These calculated values have been blurred a little, so none is exact.

The short answer is that the approximate DFT (r2SCAN) complex binding energy (isolated defects minus complex) for Y$_{La}$ (q = 0) + Va$_{La}$ (q = 0) ⇌ (Y$_{La}$-Va$_{La}$) (q = 0) for the yttrium–vacancy complex (YLa–VLa) in hexagonal lanthanum sesquioxide (remark: the host may rearrange around Y_La–v_La(0); the host may rearrange around v_La(0)) is 0.21 eV.
Entry for the boron–carbon complex (BGe–CGe) in germanium: approximate hybrid DFT (HSE06) complex binding energy (isolated defects minus complex) for B$_{Ge}$ (q = -1) + C$_{Ge}$ (q = 0) ⇌ (B$_{Ge}$-C$_{Ge}$) (q = -1) = -0.52 eV.
This section concerns B on Si's site next to N on O's site in alpha-quartz SiO2 (P3221), whose complex binding energy (isolated defects minus complex) for B$_{Si}$ (q = -1) + N$_{O}$ (q = 0) ⇌ (B$_{Si}$-N$_{O}$) (q = -1) in approximate DFT (r2SCAN) is 0.16 eV.
Approximate hybrid DFT (HSE06) | Hf on Ga's site next to Zn on Ga's site in β-Ga2O3 (C2/m) | complex binding energy (isolated defects minus complex) for E$_F$ at midgap | about 0.2 eV
Note on the fluorine–silicon complex (FN–SiGa) in gallium mononitride: complex binding energy (isolated defects minus complex) for F$_{N}$ (q = 0) + Si$_{Ga}$ (q = +1) ⇌ (F$_{N}$-Si$_{Ga}$) (q = +1) with approximate hybrid DFT (HSE06) is about -0.2 eV.
As for the carbon–iron complex (CN–FeGa) in gallium mononitride, the complex binding energy (isolated defects minus complex) for C$_{N}$ (q = -1) + Fe$_{Ga}$ (q = 0) ⇌ (C$_{N}$-Fe$_{Ga}$) (q = -1) with approximate hybrid DFT (HSE06) comes out at -0.02 eV.
Here the complex binding energy (isolated defects minus complex) for Be$_{C}$ (q = -2) + Si$_{C}$ (q = 0) ⇌ (Be$_{C}$-Si$_{C}$) (q = -2) for Be on C's site next to Si on C's site in C (Fd-3m) is given by approximate DFT (r2SCAN) as -1.62 eV.
Approximate PBE0 predicts the complex binding energy (isolated defects minus complex) for F$_{O}$ (q = +1) + N$_{O}$ (q = 0) ⇌ (F$_{O}$-N$_{O}$) (q = +1) for the fluorine–nitrogen complex (FO–NO) in alpha-aluminum(III) oxide to be 0.54 eV.
Modelling the aluminum–nitrogen complex (AlB–NB) in h-boron nitride (P6$_3$/mmc) (remark: N_B(+2) may not be converged) with approximate hybrid DFT (HSE06), one finds that the complex binding energy (isolated defects minus complex) for Al$_{B}$ (q = 0) + N$_{B}$ (q = +2) ⇌ (Al$_{B}$-N$_{B}$) (q = +2) is about 1.11 eV.
